According to ML-r2SCAN, K₈Li₈NiO₁₆Zn₇ (Cm, no. 8) has an incompressibility of 71 GPa.

According to ML-r²SCAN+rVV10, the (101) surface of Ca₂Ga (Pnma, no. 62) has a vacuum work function of 3.02 eV.

At the ML-r2SCAN level, Ti₈₂Zr₁₈ amorphous alloy (remark: a learned potential made the glass; the modulus is about 15% above a fully relaxed glass's) shows a Young's modulus of 80 GPa.

According to ML-DD-RSH-CAM, an As antisite on the Ga site in As₈GaSc₇ (F4̄3m, no. 216) (remark: further charges may be stable) has a trap level E_t − E_v (+/0) of 0.61 eV.

At the ML-r2SCAN level, HfNi₇Pd₂Te₁₆ (Cc, no. 9) (remark: without LO-TO splitting) shows a highest Γ-point phonon frequency of 227 cm-1.

At the ML-HSE06 level, a C substitutional on O in AlO₃Si (P3̄1m, no. 162) (remark: further charges may be stable) shows a trap level E_t − E_v (0/−) of 2.68 eV.

At the ML-HSE06 level, F₅MnRb₂ (P4/mmm, no. 123) shows an electronic contribution to the dielectric constant of 2.03.

At the ML-r2SCAN level, a-Co₆₉Y₁₉N₁₂ (remark: a learned potential made the glass; the modulus is about 15% above a fully relaxed glass's) shows a Young's modulus of 107 GPa.